Estimates, from a fitted model

For each compound: ML-estimated highest zone-centre phonon frequency [THz]; ML-estimated Debye temperature θ_D [kelvins]; ML-estimated volume per atom [Å^3]
Cl2 O5 Zn6: 19 317 15.0
Rb$_{0.05}$Cs$_{0.95}$Tl$_{0.9}$Cl$_3$: 8.2 135 33
K2 Ni1 O8 W2: 29 298 15.5
Lu1 N3 Na2 Pt1: 25 321 14.1
As$_{0.95}$Sb$_{0.05}$: 7.7 263 23
SbAsS: 9.3 232 24
SrReH9: 62 317 9.7
Ag8 O10 Sr1 V2 [P$\bar{1}$]: 24 223 14.8
Ge8 K1: 8.0 275 23
Al3 Bi4 Dy1 O12: 24 360 13.1
Sn1 Zr1 [R3m]: 6.6 285 23
Fe1 Ni2 O6 Sb1: 21 548 10.3
Ca1 N4 W1 Zn2: 27 385 13.6
WSe$_{1.7}$Te$_{0.3}$: 9.3 218 21
Bi1 Nb2 O6: 27 369 13.3
As6 Cu1: 8.2 270 22